{"compound": "Zn3Ga32CuAg2Au6", "space_group": "Pm", "method": "ML-r2SCAN, quasi-harmonic to first order", "α_V/3 at 300 K (r2SCAN) [ppm/K]": 17.4}
{"compound": "Sr16BiAs15", "space_group": "I-43m", "method": "ML-r2SCAN+rVV10, quasi-harmonic to first order", "α_V/3 at 300 K (r2SCAN) [ppm/K]": 14.4}
{"compound": "BaRa2TiC2O9", "space_group": "Pmmn", "method": "ML-r2SCAN, quasi-harmonic to first order", "α_V/3 at 300 K (r2SCAN) [ppm/K]": 15.8}
{"compound": "CaMo(CO3)2", "space_group": "R-3", "method": "ML-r2SCAN, quasi-harmonic to first order", "α_V/3 at 300 K (r2SCAN) [ppm/K]": 6.1}
{"compound": "TaRu3", "space_group": "Pm-3m", "method": "ML-DFT (r2SCAN)", "orientation-averaged linear expansion coefficient α(300 K) [ppm/K]": 7.5}
{"compound": "CuTiTeO5", "space_group": "P-1", "method": "ML-DFT (r2SCAN)", "orientation-averaged linear expansion coefficient α(300 K) [ppm/K]": 9.4}
{"compound": "GaAl4As5", "space_group": "P3m1", "method": "ML-r2SCAN+rVV10", "orientation-averaged linear expansion coefficient α(300 K) [ppm/K]": 4.6}
{"compound": "Al3Cu5Ni2Mo", "space_group": "I-4", "method": "ML-DFT (r2SCAN)", "orientation-averaged linear expansion coefficient α(300 K) [ppm/K]": 12.2}